formula  functional  remark  effective work function [eV]
film of In3Ni on amorphous HfSiO4  ML-r2SCAN  a learned potential made the glass; this method failed a lab check  4.25
film of largely disordered SiRe on amorphous ZrO2, with 2 O/nm² at the interface  ML-r2SCAN  a learned potential made the glass; this method failed a lab check  4.11
film of largely disordered AlLu on amorphous HfO2, with 4.5 O/nm² at the interface  ML-r2SCAN  a learned potential made the glass; this method failed a lab check  3.38
film of crystalline Pt3Ta on amorphous Al2O3  ML-r2SCAN  a learned potential made the glass; this method failed a lab check  4.93
film of Zn3V on amorphous HfSiO4  ML-r2SCAN  a learned potential made the glass; this method failed a lab check  4.09
Al3Pt on amorphous ZrO2 with 4.5 O/nm² between them  ML-r2SCAN  a learned potential made the glass; this method failed a lab check  3.57
film of TcW on amorphous HfO2  ML-r2SCAN  a learned potential made the glass; this method failed a lab check  3.98
film of crystalline TaWN2 on amorphous HfO2, with 4.5 O/nm² at the interface  ML-r2SCAN  a learned potential made the glass; this method failed a lab check  4.66
film of PtSc on amorphous HfSiO4  ML-r2SCAN  a learned potential made the glass; this method failed a lab check  3.86
film of Pt3Ba on amorphous Al2O3, with 7 O/nm² at the interface  ML-r2SCAN  a learned potential made the glass; this method failed a lab check  4.60
crystalline CrMo on amorphous HfSiO4 with 4.5 O/nm² between them  ML-r2SCAN  a learned potential made the glass; this method failed a lab check  4.46
film of AgHf on amorphous ZrO2, with 2 O/nm² at the interface  ML-r2SCAN  a learned potential made the glass; this method failed a lab check  3.61